Machine-learning estimates, not calculations

Compound; Functional; Remark; Result
I4/mcm Ta₂B(001) on I4/mmm ZrAl₃(001); ML-estimated r2SCAN+rVV10; -; ideal work of separation (W_sep) 4.27 J m⁻²
Imm2 Cu₂SnTe₃(010) on Cmcm CaAg(010); ML-estimated r2SCAN+rVV10; -; ideal work of separation (W_sep) 1.49 J m⁻²
R-3m LiPb(11-20) on R-3c Cr2O3(0001); ML-estimated r2SCAN+rVV10; this method failed a lab check: work of separation; ideal work of separation (W_sep) 2.11 J m⁻²
P42/mnm ZnF2(110) on P21/m HfSe3(001); ML-estimated r2SCAN+rVV10; -; ideal work of separation (W_sep) 0.25 J m⁻²
P6/mmm LaCu₂(0001) on Cm ScAl₃N₄(010) [wurtzite (11-20)]; ML-estimated r2SCAN+rVV10; this method failed a lab check: work of separation; ideal work of separation (W_sep) 1.63 J m⁻²
P6/mmm YGa2(10-11) on Fm-3m Al(111); ML-estimated r2SCAN+rVV10; -; ideal work of separation (W_sep) 1.79 J m⁻²
P6₃/mmc Mg(10-10) on Pnma SrCaGe(001); ML-estimated r2SCAN+rVV10; this method failed a lab check: work of separation; ideal work of separation (W_sep) 0.94 J m⁻²
P6₃mc GaN(10-10) on Fm-3m PbSe(100); ML-estimated r2SCAN+rVV10; -; ideal work of separation (W_sep) 0.88 J m⁻²
Pm-3m Ni3Ge(110) on P213 PtAl(110); ML-estimated r2SCAN+rVV10; -; ideal work of separation (W_sep) 4.31 J m⁻²
Pm-3m FeNi₃(100) on Pm-3m TiTc(100); ML-estimated r2SCAN+rVV10; -; ideal work of separation (W_sep) 4.85 J m⁻²
C2/m Sr₂Ru₃O₁₀(10-1) on Fd-3m ZrMo₂(110); ML-estimated r2SCAN+rVV10; -; ideal work of separation (W_sep) 5.83 J m⁻²
Pm-3m KTaO₃(110) on R-3m RbLuS₂(10-14); ML-estimated r2SCAN+rVV10; -; ideal work of separation (W_sep) 0.69 J m⁻²
Pm-3n V₃Sb(100) on Fm-3m SrF₂(111); ML-estimated r2SCAN+rVV10; this method failed a lab check: work of separation; ideal work of separation (W_sep) 0.83 J m⁻²
P-3m1 MgAl₂C₂(10-11) on Cmcm Gd₃NbO₇(111); ML-estimated r2SCAN+rVV10; -; ideal work of separation (W_sep) 1.86 J m⁻²
Ir(001)–MgB₂(10−11) interface; ML-estimated r2SCAN+rVV10; this method has passed no lab check, and failed one on pairs that react; separation work 4.56 J m⁻²
Pm-3m LuPd(100) on Fm-3m Ir(111); ML-estimated r2SCAN+rVV10; -; ideal work of separation (W_sep) 5.03 J m⁻²
P4/mmm TiAlN₂(001) [rock salt (100)] on C2/m Al₂O₃(100); ML-estimated r2SCAN+rVV10; this method failed a lab check: work of separation; ideal work of separation (W_sep) 2.86 J m⁻²
P6₃/mmc PtSb(10-10) on P6₃/mmc Nb₂AlC(0001); ML-estimated r2SCAN+rVV10; -; ideal work of separation (W_sep) 3.41 J m⁻²
Fm-3m ThN(100) on I4/mcm Co2B(211); ML-estimated r2SCAN+rVV10; -; ideal work of separation (W_sep) 3.34 J m⁻²
Fm-3m TiC(100) on Pm-3m TmAu(100); ML-estimated r2SCAN+rVV10; -; ideal work of separation (W_sep) 2.76 J m⁻²
P6/mmm BaAg₅(11-21) on P6₃mc AlN(11-20); ML-estimated r2SCAN+rVV10; this method failed a lab check: work of separation; ideal work of separation (W_sep) 1.2 J m⁻²
I-42d CuGaS₂(103) on Fd-3m Si(110); ML-estimated r2SCAN+rVV10; -; ideal work of separation (W_sep) 1.96 J m⁻²
I4/mmm NbPd₃(001) on P4/mmm TiAlN₂(001) [rock salt (100)]; ML-estimated r2SCAN+rVV10; -; ideal work of separation (W_sep) 3.02 J m⁻²
Pm-3m SmRh(110) on R-3m Y2C(10-14); ML-estimated r2SCAN+rVV10; -; ideal work of separation (W_sep) 2.19 J m⁻²